Calculated results with some random noise added

baddeleyite-type hafnium oxide, defect pair of Sn replacing Hf and Sn replacing Hf
functional: approximate hybrid DFT (HSE06)
binding energy (positive if they attract) (Sn_Hf(0) + Sn_Hf(0) → Sn_Hf–Sn_Hf(0)): -0.38 eV

α-quartz silica, defect pair of Al replacing Si and S replacing O
functional: approximate hybrid DFT (HSE06)
binding energy (positive if they attract) (Al_Si(0) + S_O(+1) → Al_Si–S_O(+1)): 2.19 eV